Machine-learning estimates, not calculations

[estimated r2SCAN+rVV10] TaRuSb (100)/cubic GeTe (110): work of separation = 1.82 J m-2
[estimated r2SCAN+rVV10] Nb2GaC (0001)/hexagonal CdS (0001)B (remark: this method failed a lab check: work of separation): work of separation = 3.42 J m-2
[estimated r2SCAN+rVV10] HoHg (100)/HfO2 (010) (Pbca) (remark: this method failed a lab check: work of separation): work of separation = 2.89 J m-2
[estimated r2SCAN+rVV10] W2C (010)/Nb3Pt (110): work of separation = 5.42 J m-2
[estimated r2SCAN+rVV10] hexagonal CdS (0001)A/CaZn2P2 (0001): work of separation = 0.75 J m-2
[estimated r2SCAN+rVV10] I4/mmm TaNi2(001) on Fm-3m LiBr(100) (remark: this method failed a lab check: work of separation): work of separation = 0.58 J m-2
[estimated r2SCAN+rVV10] Im-3m Na(110) on P6/mmm SrPd5(0001): work of separation = 2.1 J m-2
[estimated r2SCAN+rVV10] Ni2Si (101)/YbHg (100): work of separation = 2.97 J m-2
[estimated r2SCAN+rVV10] Zr5Te4 (110)/BiTi8O7 (010): work of separation = 1.09 J m-2
[estimated r2SCAN+rVV10] Cmcm ScGe(111) on Fm-3m YSb(100): work of separation = 1.33 J m-2
[estimated r2SCAN+rVV10] Hf3Al3C5 (0001)/TmTl (111): work of separation = 2.39 J m-2
[estimated r2SCAN+rVV10] Ru (0001) in contact with Mg-terminated aluminium diboride-type MgB2 (0001) (remark: this method has passed no lab check, and failed one on pairs that react): work of separation = 3.56 J m-2
[estimated r2SCAN+rVV10] NiSi2 (111)/Hf5Te4 (110): work of separation = 1.36 J m-2
[estimated r2SCAN+rVV10] Pd2Si (10-10)/Sr2SnS4 (010) (remark: this method failed a lab check: work of separation): work of separation = 0.81 J m-2
[estimated r2SCAN+rVV10] Mo3Si (110)/ZnSb (010) (remark: this method failed a lab check: work of separation): work of separation = 3.2 J m-2
[estimated r2SCAN+rVV10] Pm-3m LaPb3(100) on I41/amd BaCu2O2(001) (remark: this method failed a lab check: work of separation): work of separation = 1.61 J m-2
[estimated r2SCAN+rVV10] Pnnm CuSe2(010) on Pm-3n V3Sb(100): work of separation = 2.82 J m-2
[estimated r2SCAN+rVV10] MoP2 (021)/Ba2Bi2O5 (100) (remark: this method failed a lab check: work of separation): work of separation = 1.28 J m-2
[estimated r2SCAN+rVV10] AcH2 (111)/InP (110) (remark: this method failed a lab check: work of separation): work of separation = 1.25 J m-2
[estimated r2SCAN+rVV10] I4/mmm Ba2ZnN2(101) on I41/amd LuVO4(100): work of separation = 0.59 J m-2
[estimated r2SCAN+rVV10] Cr2AlC (0001)/BaCu2Se2 (001) (remark: this method failed a lab check: work of separation): work of separation = 2.93 J m-2
[estimated r2SCAN+rVV10] Fm-3m Rb2SnCl6(110) on Pnma Sr3SiO(100): work of separation = 1.33 J m-2
[estimated r2SCAN+rVV10] Li (111)/TaO2 (100): work of separation = 1.41 J m-2
[estimated r2SCAN+rVV10] Nb2Se3 (10-1)/Bi2Ir2O7 (100): work of separation = 0.66 J m-2